Calculated results with some random noise added

approximate r2SCAN gives interstitial Na atoms with charge +1 in SnO2 (rutile) a rate-limiting migration barrier (along [0 0 1]) of 0.02 eV.

approximate r2SCAN predicts that the -2 state of S interstitial in HfO2 (Pca21) (polar orthorhombic) has a rate-limiting migration barrier (along [0 0 1]) of 1.31 eV.

approximate HSE06 hybrid DFT gives vanadium migration by the interstitial mechanism in BAs (F-43m) (zinc-blende, charge +1, unpaired electrons: 2) an energy barrier for three-dimensional migration of 2.24 eV.

approximate r2SCAN gives migration of interstitial Br in LaAlO3 (R-3c) (rhombohedral, charge -1) a rate-limiting migration barrier (in all three dimensions) of 1.46 eV.

approximate r2SCAN gives the +4 state of Hf(i) in TiO2 (I41/amd) (anatase) a migration barrier (in all three dimensions) of 2.04 eV.

approximate HSE06 predicts that the 0 state of Ni_i in LiTaO3 (rhombohedral) has a migration enthalpy (within the (0 0 1) plane) of 1.21 eV.

approximate HSE06 gives As(i)(-1) in BeO (wurtzite) an energy barrier for diffusion (excluding formation) (in all three dimensions) of 1.17 eV.

approximate HSE06 predicts that migration of interstitial Br in SrTiO3 (I4/mcm) (tetragonal, charge +1) (remark: The lowest form's or the saddle's largest moves, in the smaller cell and then in HSE06, add up to over 0.8 Å, so HSE06's value is less sure) has a migration energy (in all three dimensions) of 1.51 eV.

approximate r2SCAN predicts that migration of interstitial hydrogen in NiSi2 (Fm-3m) (fluorite-type) (remark: The final single points moved r2SCAN's barrier by +0.24 eV, so it depends on the k-points, or on which electronic state a run finds) has a migration enthalpy (in all three dimensions) of 0.35 eV.

approximate r2SCAN predicts that C on interstitial sites carrying total charge 0 in ZnTe (zinc-blende) has a migration enthalpy (in all three dimensions) of 0.91 eV.

approximate HSE06 gives vacancy-mediated Cl diffusion in SnO (P4/nmm) (tetragonal, on O's site, paired with a vacancy of O, charge +3) (remark: The lowest form's or the saddle's largest moves, in the smaller cell and then in HSE06, add up to over 0.8 Å, so HSE06's value is less sure) a rate-limiting migration barrier (within the (0 0 1) plane) of 1 eV.

approximate HSE06 predicts that mobile interstitial Pd, q = 0 in Y2O3 (Ia-3) (bixbyite) has an energy barrier for diffusion (excluding formation) (in all three dimensions) of 0.81 eV.

approximate r2SCAN predicts that diffusing Sn interstitials in the +2 charge state in GeO2 (P42/mnm) (rutile) (remark: r2SCAN's barrier changed by -0.31 eV from the smaller supercell to the larger, so it may not be converged in the cell's size; In r2SCAN, at the highest saddle, a mostly filled level lies 0.25 eV above the host's conduction edge, so with that method's gap the defect may not hold this charge there) has a hopping barrier for long-range diffusion (within the (0 0 1) plane) of 2.6 eV.

approximate HSE06 predicts that La_i^+3 in Y3Al5O12 (Ia-3d) (garnet) (remark: r2SCAN's barrier changed by -0.34 eV from the smaller supercell to the larger, so it may not be converged in the cell's size; In r2SCAN a form with the displaced host atom further from the guest, or the host further rearranged, lies up to 0.4 eV below the lowest compact form) has a migration barrier (in all three dimensions) of 1.82 eV.

approximate r2SCAN predicts that Zn migration by the interstitial mechanism in AlN (P63mc) (wurtzite, charge 0) has a rate-limiting migration barrier (within the (0 0 1) plane) of 0.59 eV.

approximate r2SCAN gives Ga_B bound to a nearest-neighbour B vacancy, q = -3 in BN (F-43m) (zinc-blende) a kinetic barrier to long-range diffusion (in all three dimensions) of 3.43 eV.

approximate HSE06 gives Hf migration by the vacancy mechanism in Sc2O3 (Ia-3) (bixbyite, on Sc's site, paired with a vacancy of Sc, charge -2) a rate-limiting migration barrier (in all three dimensions) of 3.2 eV.

approximate r2SCAN gives Ge_i, q = 0 in C (Fd-3m) (diamond-cubic, unpaired electrons: 2) (remark: If the spin changes on the way, to 0 unpaired electrons, the barrier in r2SCAN could be as low as 7.22 eV, or lower if opposite spins part; If the spin changes on the way, to 0 unpaired electrons, the barrier in HSE06 could be as low as 7.20 eV, or lower if opposite spins part) an activation energy for migration (in all three dimensions) of 7.49 eV.

approximate HSE06 predicts that Ga(i) [+1] in AlAs (F-43m) (zinc-blende) has a migration barrier (in all three dimensions) of 1.13 eV.

approximate r2SCAN predicts that Ta-site Co with an adjacent Ta vacancy in Ta (Im-3m) (bcc) has a migration barrier (in all three dimensions) of 2 eV.

approximate r2SCAN gives the -1 state of Al(Mg) diffusing via V(Mg) in rock-salt MgO a migration energy (in all three dimensions) of 2.43 eV.

approximate r2SCAN predicts that Pt in interstitial configuration in charge state 0 in SiC (F-43m) (3C) has a diffusion barrier (in all three dimensions) of 2.33 eV.

approximate r2SCAN gives interstitial palladium diffusion in WSe2 (P63/mmc) (bulk 2H, charge 0) a migration barrier (within the (0 0 1) plane) of 1.03 eV.

approximate r2SCAN predicts that W_Co with a neighbouring V_Co in CoSi2 (Fm-3m) (fluorite-type) has a long-range migration barrier (in all three dimensions) of 2.53 eV.